Surrogate-model predictions

Cu(110) [Fm3̄m] deposited on Cu₂SnS₃(010) [Cc] / surrogate r2SCAN+rVV10 (remark: this method failed a lab check: work of separation) / work of separation: 1.88 J/m²
Au(001) on Al2SiO5(101) (andalusite structure) / surrogate r2SCAN+rVV10 (remark: this method failed a lab check: a work of adhesion's change between two substrates) / work of separation: 0.64 J/m²
KH(110) [Fm3̄m] deposited on NaCl(110) [Fm3̄m] / surrogate r2SCAN+rVV10 / work of separation: 0.75 J/m²
ZrRh₃(110) [Pm3̄m] deposited on Ca₃SiO(001) [Pnma] / surrogate r2SCAN+rVV10 (remark: this method failed a lab check: work of separation) / work of separation: 2.48 J/m²
TaN(101̄0) [P6̄2m] deposited on InGaP₂(100) [P4̄m2] [zincblende (110)] / surrogate r2SCAN+rVV10 (remark: this method failed a lab check: work of separation) / work of separation: 2.09 J/m²
ScGe₂(010) [Cmcm] deposited on Mo₃B₂(100) [P4/mbm] / surrogate r2SCAN+rVV10 / work of separation: 4.1 J/m²
Co₂Si(001) [Pnma] deposited on YPt₂(111) [Fd3̄m] / surrogate r2SCAN+rVV10 / work of separation: 3.41 J/m²
Ni₃S₂(101̄1) [R32] deposited on InSe(0001) [R3m] / surrogate r2SCAN+rVV10 (remark: this method failed a lab check: work of separation) / work of separation: 0.39 J/m²
Cd(0001)/Ta₂C(0001) (anti-CdI2 type) / surrogate r2SCAN+rVV10 (remark: this method has passed no lab check, and failed one on pairs that react) / work of separation: 2.83 J/m²
P63/mmc Mg(10-10) on C2/c BiVO4(110) / surrogate r2SCAN+rVV10 (remark: this method failed a lab check: work of separation) / work of separation: 1.59 J/m²
ThOS(001) [P4/nmm] deposited on CoAl₂O₄(100) [Fd3̄m] / surrogate r2SCAN+rVV10 / work of separation: 2.24 J/m²
Ti₃Al(0001) [P6₃/mmc] deposited on GaPO₄(0001) [P3₁21] / surrogate r2SCAN+rVV10 (remark: this method failed a lab check: work of separation) / work of separation: 2.9 J/m²
WP₂(010) [Cmc2₁] deposited on Na(110) [Im3̄m] / surrogate r2SCAN+rVV10 / work of separation: 1.44 J/m²
Cmcm BaPd(010) on Pnma GeS(100) / surrogate r2SCAN+rVV10 (remark: this method failed a lab check: work of separation) / work of separation: 0.95 J/m²
Fm-3m Cs2PtCl6(110) on P21/c La2SiO5(100) / surrogate r2SCAN+rVV10 / work of separation: 0.39 J/m²
HfRu(100) [Pm3̄m] deposited on TaTe₄(100) [P4/mcc] / surrogate r2SCAN+rVV10 / work of separation: 2.11 J/m²
P-3m1 ZrTe2(0001) on I-42d AgAlSe2(110) / surrogate r2SCAN+rVV10 (remark: this method failed a lab check: work of separation) / work of separation: 0.21 J/m²
Mo₂B(101) [I4/mcm] deposited on BaS(100) [Fm3̄m] / surrogate r2SCAN+rVV10 (remark: this method failed a lab check: work of separation) / work of separation: 1.32 J/m²
Ge(100) [Fd3̄m] deposited on Rb₂Se₃(110) [Cmc2₁] / surrogate r2SCAN+rVV10 / work of separation: 0.69 J/m²
ScNiSb(110) [F4̄3m] deposited on BaZrO₃(110) [Pm3̄m] / surrogate r2SCAN+rVV10 / work of separation: 1.97 J/m²
ScGe(010) [Cmcm] deposited on Cu₃NbSe₄(110) [P4̄3m] / surrogate r2SCAN+rVV10 (remark: this method failed a lab check: work of separation) / work of separation: 1.04 J/m²
LaCu₂(0001) [P6/mmm] deposited on BaAg₅(0001) [P6/mmm] / surrogate r2SCAN+rVV10 / work of separation: 2.08 J/m²
Ba₄Sb₂O(001) [I4/mmm] deposited on GaN(101̄0) [P6₃mc] / surrogate r2SCAN+rVV10 / work of separation: 1.5 J/m²
P42/mmc PtS(101) on Pc Ag2ZnSiO4(010) / surrogate r2SCAN+rVV10 / work of separation: 1.25 J/m²